Source of all values: a machine-learned model estimating the named method's output, not calculations or measurements. Some random noise has been added.

The surrogate HSE06 prediction for the binding energy (positive if they attract) (between neutral defects) of a pair made of a Hf atom occupying a La lattice site and a N atom occupying an O lattice site in rhombohedral perovskite LaAlO3 is 3.8 eV.
The surrogate HSE06 data give the binding energy (neutral defects, positive = bound) for a vacancy of O next to Ni on Ti's site in rutile TiO2 (P42/mnm) as about 3.0 eV.
For the Cu-C pair (Cu_i–C_i) in B3 AlAs, surrogate HSE06 gives the binding energy E_b for neutral pair from neutral constituents (energy cost of separating the pair) as 1.38 eV.
Within surrogate HSE06, the binding energy of the complex (positive means attraction) for neutral defects for nickel incorporated on the silicon sublattice paired with phosphorus incorporated on the carbon sublattice (NiSi–PC) in 4H-SiC comes to about 4.03 eV.
The surrogate HSE06 association energy for neutral pair from neutral constituents (positive if bound) for Si on O's site next to interstitial H in HfZrO4 (Pc, an ordered alloy) is 2.7 eV.
Here the binding energy (positive if they attract) (between neutral defects) for an Y–Cl defect pair (YB–ClAs) in cubic boron arsenide is given by surrogate HSE06 as 2.7 eV.
If surrogate HSE06 is used for interstitial Cl next to interstitial H in zinc-blende GaAs (F-43m), the resulting binding energy (positive if they attract) (between neutral defects) is about 1.5 eV.
The surrogate HSE06 number for the E_b for neutral defects (> 0 is attractive) of the palladium–silver complex (Pd_i–Ag_Zn) in zinc-blende ZnSe is 2.1 eV.
The binding energy (> 0 is attractive) for neutral defects for Br on As's site next to Cl on As's site in cubic BAs (F-43m), according to surrogate HSE06, is 0.82 eV.
Here the binding energy (positive if they attract) (between neutral defects) for a defect pair of Se at the O position and H at the O position in monoclinic Ga2O3 is given by surrogate HSE06 as -0.31 eV.
When La on Ge's site next to interstitial Cr in rutile GeO2 (P42/mnm) is treated with surrogate HSE06, the binding energy Eb (neutral defects, positive if bound) is about 4.27 eV.
Result for a pair of adjacent defects in 1L MoTe$_{2}$ comprising carbon at a site normally held by Te and an added platinum atom on top of the layer (remark: all defects neutral), surrogate HSE06 level, pair binding energy: 1.9 eV.
The surrogate HSE06 result for the neutral-pair binding energy of beryllium on the W sublattice immediately neighbouring an extra scandium atom on the monolayer in 1L WSe$_{2}$ is about 4.5 eV.
Surrogate HSE06 puts the E_bind (positive if bound) for neutral pair from neutral constituents for As on Zn's site next to interstitial S in InGaZnO4 (P2/m, an ordered alloy) at about 2.8 eV.
Q: What is the surrogate HSE06 binding energy of the complex (positive means attraction) for neutral defects for a defect pair of nitrogen-site chlorine and boron-site germanium in h-BN (P6₃/mmc, No. 194)? A: 4.98 eV.
In the case of the complex formed by antimony substituting for tungsten and a cobalt interstitial in 2H-WS2, the binding energy (positive if they attract) (between neutral defects) from surrogate HSE06 is 1.31 eV.
As for the Re-Zn pair (Re_Al–Zn_i) in alpha-Al2O3 (R-3c), the binding energy (neutral pair from neutral constituents, positive if bound) with surrogate HSE06 comes out at about 1.77 eV.
